{"compound": "perovskite gadolinium orthogallate", "system": "(121) surface", "method": "ML-DFT (r2SCAN)", "valence band maximum below the vacuum level [eV]": 6.5}
{"compound": "Rb2B4WS6O3", "space_group": "P-1", "system": "(111) surface", "method": "ML-r2SCAN+U", "valence band maximum below the vacuum level [eV]": 4.7}
{"compound": "Ba3SrLa2Fe2GeO12", "space_group": "P2_1/m", "system": "(100) surface", "method": "ML-r2SCAN+U", "valence band maximum below the vacuum level [eV]": 4.1}
{"compound": "LiFeSiSe4", "space_group": "Pc", "system": "(010) surface", "method": "ML-DFT (r2SCAN)", "valence band maximum below the vacuum level [eV]": 5.9}
{"compound": "Ba8Sb15RbO32", "space_group": "R-3m", "system": "(01-15) surface", "method": "ML-DFT (r2SCAN)", "valence band maximum below the vacuum level [eV]": 4.6}
{"compound": "Lu3Zn2CrS8 (lutetium zinc chromium sulfide)", "space_group": "Cm", "system": "(10-1) surface", "method": "ML-DFT (r2SCAN)", "valence band maximum below the vacuum level [eV]": 5.9}
{"compound": "CaTaAsS4O2", "space_group": "C222", "system": "(401) surface", "method": "ML-DFT (r2SCAN)", "valence band maximum below the vacuum level [eV]": 6.2}
{"compound": "AlAs (aluminium arsenide)", "space_group": "F-43m", "system": "(110) surface", "method": "ML-DFT (r2SCAN)", "valence band maximum below the vacuum level [eV]": 5.6}